Estimates, from a fitted model

Columns: ML-estimated bandgap [eV]; ML-estimated total thermal conductivity [W/(m K)]
LiGa(SiSe3)2, 2.88 1.28
Li2Se0.05S0.95 (space group P212121), 4.19 7.2
MnHg2O4, 1.83 2.25
RbSmBeSe3 (space group Cmcm), 2.66 1.20
GeS0.72Se0.28, 1.45 1.44
Cs3Sb1.8Bi0.2Cl9, 2.87 0.348
Sr1.96Ca0.04Ge, 0.94 0.84
PrSmN2, 1.29 3.36
Mn0.12Zn0.88O, 3.28 10.2
Ba6La3SbP6, 0.82 0.90
Tl2LaP1.9As0.1S7 (space group C2/m), 2.68 0.62
La2Cd4Te3Se4, 1.55 0.73
Cu1.001Ga1.3158In3.0702Se8.613 (space group P-42m), 1.28 2.04
V1.99Ho0.01O5, 2.22 3.68
FeC2(ON)2, 3.38 3.97
Ga2GeSe, 1.17 5.3
Zr0.6Ti0.4S2, 1.12 4.41
LiNdP2H2CO7, 6.17 1.50
RbNdGeSe4, 2.29 0.81
K2TiSeO6, 3.07 2.65
AlSnAgSe4, 1.78 0.71
K3InP2, 1.35 1.52
Na0.7Rb0.3ErSe2, 3.05 2.02
Sb3I0.9Br0.1O4, 2.56 1.30